Rough figures, taken from calculations and perturbed at random

{"compound": "monoclinic HfO2", "space_group": "P21/c", "system": "S on O's site next to Ti on Hf's site", "method": "approximate HSE06 hybrid DFT", "binding energy (positive if they attract) (S_O(0) + Ti_Hf(-2) → S_O–Ti_Hf(-2)) [eV]": 1.11}